Estimates for ideal, clean interfaces

Q: What does ML-r²SCAN+rVV10 give for TiIr3(111) grown on InPS4(100) (remark: this method failed a lab check: work of separation)?
A: The work of separation is 1.9 J m-2.

Task: estimate the ML-r²SCAN+rVV10 result for VB(111) grown on PaIr3(110).
Answer: work of separation 4.96 J m-2

Task: estimate the ML-r²SCAN+rVV10 result for Cmmm Ta5B6(111) on I41md NbP(103).
Answer: work of separation 3.15 J m-2

Task: estimate the ML-r²SCAN+rVV10 result for RuAl(100) grown on Sr3BiN(110) (remark: this method failed a lab check: work of separation).
Answer: work of separation 2.26 J m-2

Task: estimate the ML-r²SCAN+rVV10 result for δ-NbN(100) grown on RuAl(100).
Answer: work of separation 6.26 J m-2

Q: What does ML-r²SCAN+rVV10 give for NbP(101) grown on KHoS2(0001) (remark: this method failed a lab check: work of separation)?
A: The work of separation is 0.36 J m-2.

Task: estimate the ML-r²SCAN+rVV10 result for P4/mmm MnPt(001) on Pm-3m Ba3SnO(110).
Answer: work of separation 1.23 J m-2

Task: estimate the ML-r²SCAN+rVV10 result for Fm-3m LaS(100) on I-4 ZnIn2Se4(001) (remark: this method failed a lab check: work of separation).
Answer: work of separation 1.69 J m-2

Task: estimate the ML-r²SCAN+rVV10 result for a Ni(001) coating on NiSi2(111) (remark: this method has passed no lab check, and failed one on pairs that react).
Answer: work of separation 4.11 J m-2

Q: What does ML-r²SCAN+rVV10 give for Dy(0001) grown on Sr3V2O8(0001) (remark: this method failed a lab check: work of separation)?
A: The work of separation is 1.3 J m-2.

Q: What does ML-r²SCAN+rVV10 give for FeAl6(100) grown on NbB(001)?
A: The work of separation is 3.85 J m-2.

Q: What does ML-r²SCAN+rVV10 give for a Re(0001) coating on MoB(110) (remark: this method has passed no lab check, and failed one on pairs that react)?
A: The work of separation is 4.59 J m-2.

Q: What does ML-r²SCAN+rVV10 give for InP(110) grown on Sr2SnS4(010)?
A: The work of separation is 0.78 J m-2.

Q: What does ML-r²SCAN+rVV10 give for HfRu(110) grown on Zr3AlN(021)?
A: The work of separation is 3.87 J m-2.

Q: What does ML-r²SCAN+rVV10 give for Ti3AlN(100) grown on Sb2TeSe2(0001) (remark: this method failed a lab check: work of separation)?
A: The work of separation is 1.56 J m-2.

Q: What does ML-r²SCAN+rVV10 give for Ni3Sn4(001) grown on Cu3TaTe4(100) (remark: this method failed a lab check: work of separation)?
A: The work of separation is 0.93 J m-2.